O6PtSrTe in P312 by ML-r²SCAN -> size of hydrostatic d 0.00 pC/N
Li2CaGeO4 in I-42m by ML-r²SCAN -> size of hydrostatic d 0.00 pC/N
AsBaK3Sc4Se7 in Cm by ML-r²SCAN and HSE06 -> size of hydrostatic d 1.60 pC/N
Ag3Mg2O6Ta in P3112 by ML-r²SCAN -> size of hydrostatic d 0.00 pC/N
Ba8PtSi2O14 in C2 by ML-r²SCAN -> size of hydrostatic d 2.31 pC/N
Ta3O7F in Cm by ML-r²SCAN -> size of hydrostatic d 2.39 pC/N
Mo2Se16Te3Zr3 in P-6m2 by ML-r²SCAN+rVV10 and r²SCAN -> size of hydrostatic d 2.02 pC/N
ordered Mg0.5Zn0.5Te in P-4m2 by ML-r²SCAN+rVV10 and r²SCAN -> size of hydrostatic d 0.01 pC/N
SiGe2Se6 in R3 by ML-r²SCAN+rVV10 and r²SCAN -> size of hydrostatic d 1.42 pC/N
Ga5O14Y3Zr in P321 by ML-r²SCAN -> size of hydrostatic d 0.00 pC/N
GdNaMgF6 in P42nm by ML-r²SCAN -> size of hydrostatic d 0.93 pC/N
Au2MgS4Si in Pmn21 by ML-r²SCAN -> size of hydrostatic d 1.13 pC/N
ordered Nd3In0.5Ga0.5O6 in P21 by ML-r²SCAN -> size of hydrostatic d 1.47 pC/N
Ba3NNb5O14 in P4bm by ML-r²SCAN and PBEsol+U -> size of hydrostatic d 15.00 pC/N
Gd11Nd5O24 in C2 by ML-r²SCAN and HSE06 -> size of hydrostatic d 0.08 pC/N
Ba2Cd4Hg6Mg3S15 in P312 by ML-r²SCAN+rVV10 and r²SCAN -> size of hydrostatic d 0.40 pC/N
BaLa5F17 in P1 by ML-r²SCAN -> size of hydrostatic d 3.14 pC/N
F6K2Pt in P321 by ML-r²SCAN -> size of hydrostatic d 0.03 pC/N
Cu4SiTe4 in I-42m by ML-r²SCAN -> size of hydrostatic d 0.09 pC/N
Rb2S5Se3W in P1 by ML-r²SCAN+rVV10 and r²SCAN -> size of hydrostatic d 3.50 pC/N
Ba3O9SeTiZn in P63mc by ML-r²SCAN -> size of hydrostatic d 3.07 pC/N
F6Li2Pt in P321 by ML-r²SCAN -> size of hydrostatic d 0.02 pC/N
Bi3GeN3O2 in P21 by ML-r²SCAN -> size of hydrostatic d 18.12 pC/N
BeRb6Se4 in P63mc by ML-r²SCAN+rVV10 and r²SCAN -> size of hydrostatic d 5.48 pC/N
ThZrO4 in P-4m2 by ML-r²SCAN -> size of hydrostatic d 0.13 pC/N
Ag2CdSTe3Ti in Cm by ML-r²SCAN+rVV10 and r²SCAN -> size of hydrostatic d 2.43 pC/N
Be4Ca3MgO4Se4 in P1 by ML-r²SCAN -> size of hydrostatic d 1.27 pC/N
TiAsO4 in Cm by ML-r²SCAN+U and HSE06 -> size of hydrostatic d 6.07 pC/N
Ge6MoS16Se in P2221 by ML-r²SCAN+rVV10 and r²SCAN -> size of hydrostatic d 0.06 pC/N
CaLi2O4Si in I-42m by ML-r²SCAN -> size of hydrostatic d 0.00 pC/N
AlLaS2 in Cc by ML-r²SCAN+rVV10 and r²SCAN -> size of hydrostatic d 1.59 pC/N
CaNO2Ta in Pmc21 by ML-r²SCAN -> size of hydrostatic d 16.34 pC/N